Values estimated by a neural network for real and hypothetical materials

Calculations on a MoN contact to InP (100) with ML-r2SCAN meta-GGA yield an interfacial energy of -2.30 J m-2. Calculations on a ZrRu contact to ZnO (000-1) with ML-r2SCAN meta-GGA yield an interfacial energy of -1.82 J m-2.